Output of a DFT surrogate (not calculations).

Calculations on triclinic C14H11YN2O11 (P-1, #2) with ML-r²SCAN+rVV10 shifted to the HSE06 gap yield a Abbe number of 19.3.